Rough figures, taken from calculations and perturbed at random

corundum (Al2O3), N at a site normally held by O adjacent to the F-on-O substitution
functional: approximate HSE06
binding energy (positive if they attract) (Fermi level at the conduction band's bottom): -0.27 eV

zinc-blende GaP (F-43m), vacancy of P next to interstitial H
functional: approximate HSE06
remark: v_P–H_i can rearrange into a lower defect; v_P can rearrange into a lower defect
binding energy associated with v_P(-1) + H_i(+1) → v_P–H_i(0): 2.34 eV

w-AlN, Ge-on-Al substitution as a nearest neighbour of the Ga-on-Al substitution
functional: approximate HSE06
charge-conserving binding energy for Ga_Al(0) + Ge_Al(+1) → Ga_Al–Ge_Al(+1): 0.03 eV

monoclinic ZrO2, complex of a single Y atom replacing Zr and substitutional Y on the Zr site at nearest-neighbour separation
functional: approximate HSE06
pair binding energy (Y_Zr(-1) + Y_Zr(-1) → Y_Zr–Y_Zr(-2)): -0.49 eV

silicon, single Ga atom replacing Si with B occupying one Si site as its nearest neighbour
functional: approximate HSE06
position of the 0/-1 level above the VBM: 0 eV

HfO2 (Pca21), Sn migration by the interstitial mechanism, polar orthorhombic, charge 0
functional: approximate r2SCAN
rate-limiting migration barrier (along [1 0 0]): 1.02 eV

4H-SiC, complex of P at a site normally held by Si and P on the Si sublattice at nearest-neighbour separation
functional: approximate HSE06
association energy for P_Si(+1) + P_Si(+1) + 2 e⁻ → P_Si–P_Si(0): -0.21 eV

α-quartz SiO2, Ga at a site normally held by Si and one Ga atom in place of a host Si atom side by side
functional: approximate HSE06
reaction energy gain for Ga_Si(-1) + Ga_Si(0) → Ga_Si–Ga_Si(-1): 0.95 eV